Compound, Symmetry, Case, Method, Remark, E_vac − E_VBM [eV]
Ca₄HgTe₅ (calcium mercury telluride), "R-3m, No. 166", "(0001) surface, from the bulk band edges", ML-HSE06 hybrid DFT, -, 5.4
CrMoF₇ (chromium molybdenum fluoride), "P2₁/c, No. 14", "(100) surface, from the bulk band edges", ML-r2SCAN+U, -, 7.9
ZnTa2O6, C2/m, "(20-1) surface, from the bulk band edges", ML-HSE06 hybrid DFT, -, 9.1
Ca₂InGaSe₅ (calcium indium gallium selenide), "Cmc2₁, No. 36", "(010) surface, from the bulk band edges", ML-HSE06 hybrid DFT, -, 6.6
ScCuO₂ (scandium copper oxide), "R-3m, No. 166", "(01-15) surface, from the bulk band edges", ML-HSE06 hybrid DFT, -, 5.4
ZnInTeI(11-20), "R3m, No. 160", from the bulk band edges, ML-r2SCAN+rVV10, -, 5.0
Cs₃Ir₂H₉ (cesium iridium hydride), "P6₃/mmc, No. 194", "(10-10) surface, from the bulk band edges", ML-HSE06 hybrid DFT, -, 4.3
Ba₄ZrAs₄ (barium zirconium arsenide), "P4₂/nmc, No. 137", "(211) surface, from the bulk band edges", ML-r2SCAN+rVV10, -, 3.0
RaMg2As2, I4/m, "(001) surface, from the bulk band edges", ML-r2SCAN+rVV10, -, 3.4
Pb₃NdAlTi₃O₁₂(11-1), "Cm, No. 8", from the bulk band edges, ML-r2SCAN meta-GGA, 4f levels left out, 5.5
BaMn4Si5S15, P-1, "(100) surface, from the bulk band edges", ML-HSE06 hybrid DFT, -, 6.3
Sm(SeO3)I, Pnma, "(100) surface, from the bulk band edges", ML-HSE06 hybrid DFT, 4f levels left out, 7.7